Properties predicted by machine learning for real and hypothetical materials:

With ML-r2SCAN meta-GGA, we obtain for the (011) surface of Ca11Zn16In6Au2 (space group Ima2) a workfunction of 3.37 eV.

Calculations on platinum containing dissolved lanthanum at 750 kelvin with ML-r2SCAN meta-GGA yield a Gibbs free energy of grain boundary segregation of -1.37 eV.

With ML-r2SCAN with HSE06 band edges, we obtain for an Al_Zn center in CdZn3S4 (space group P-43m) (remark: further charges may be stable) a (1+/0) charge transition level above the VBM of 2.89 eV.

With ML-r2SCAN+rVV10, we obtain for amorphous 40.5TiO2–19B2O3–35.7HfO2–4.8ZrO2 (mol%) (remark: a learned potential made the glass) a formation energy per atom (E_form) of -3.22 eV atom⁻¹.